Machine-learning estimates for known or invented materials (not calculations)

1. Pd (001)/N-terminated Ta$_2$N (11$\bar{2}$1) stack: ML-r2SCAN+rVV10 (remark: this method failed a lab check) work of separation (WoS) 3.17 J/m2
2. NiAl (110)/BiOCl (001) stack: ML-r2SCAN+rVV10 (remark: this method failed a lab check) work of separation (WoS) 0.31 J/m2